Within ML-r2SCAN shifted to the HSE06 gap, Sr6LiSi2P11 (Fdd2) is found to have a n (E ∥ c, λ = 589 nm) of 3.29.